Mg₇Zr₆Ni₁₄Pd₇NO₄₃ (space group Fm-3m)
functional: ML-r2SCAN
asymptotic Curie temperature: -15 K

HfPtGa₆ (space group R-3m)
functional: ML-r2SCAN
interband ε_2 at 0.5 eV: 50